Estimates, from a fitted model

For each compound: ML-estimated bulk modulus [GPa]; ML-estimated atomic volume [Å³]
BaCe0.82Y0.18O2.925 = 106 16.9
CaICl = 16.5 34
SiAg2MoO6 = 68 12.7
NaEuNi4N4 = 128 11.6
Ge4Bi3 = 47.5 26
K0.99Na0.01AlSiO4 = 58 14.4
NiRhGe = 194 12.8
BaAs = 35.8 36